# Learned estimates of DFT results for possibly hypothetical materials (not simulated directly)

Formula, Space group, Theory, Efficiency of an ideal solar cell 0.5 μm thick by direct absorption [%]
Fr₂MgF₅, P4/mmm, ML-r²SCAN shifted to the HSE06 gap, 7.0
GeAt2H24C14N4O11, P21, ML-r²SCAN+rVV10 shifted to the HSE06 gap, 0.5
Sr2(OH)2BrF, P3m1, ML-r²SCAN shifted to the HSE06 gap, 0.0
Y₂Ti₃O₉, C2/m, ML-r²SCAN shifted to the HSE06 gap, 0.1
HfNI, R3̄m, ML-r²SCAN+rVV10 shifted to the HSE06 gap, 1.3
Na₅Yb₃Nd₂O₁₀, Cmm2, ML-r²SCAN shifted to the HSE06 gap, 0.0
Mg2GaSbSe4N8, Pc, ML-r²SCAN+rVV10 shifted to the HSE06 gap, 7.1
LaMnAlFeF₉, P3̄m1, ML-r²SCAN+U shifted to the HSE06 gap, 0.1